Machine-learning estimates, not calculations

Formula & Functional & Remark & Work of separation [J/m²] \\
\hline
Pnma TiB (001)/Pm-3m RbGeI$_3$ (100) & surrogate r²SCAN+rVV10 & this method failed a lab check: work of separation & 1.7 \\
F-43m TiNiSn (110)/Ia-3 La$_2$O$_3$ (110) & surrogate r²SCAN+rVV10 & - & 1.9 \\
P4/mmm MnIr (112)/I-42d CuGaSe$_2$ (110) & surrogate r²SCAN+rVV10 & this method failed a lab check: work of separation & 2.1 \\
P2$_1$2$_1$2 Pd$_7$Se$_4$ (100)/Pnma NiGe (001) & surrogate r²SCAN+rVV10 & - & 2.6 \\
P6$_3$/mmc NbSe$_2$ (0001)/Pnma MoGe$_2$ (100) & surrogate r²SCAN+rVV10 & - & 1 \\
Pm-3m MgAg(110) on Pm-3m HoMg(110) & surrogate r²SCAN+rVV10 & - & 1.9 \\
P-3m1 HfTe$_2$ (0001)/Fm-3m Ag (111) & surrogate r²SCAN+rVV10 & - & 0.8 \\
Pm-3m Sc$_3$InN (100)/Pn-3m Cu$_2$O (110) & surrogate r²SCAN+rVV10 & this method failed a lab check: work of separation & 2.6 \\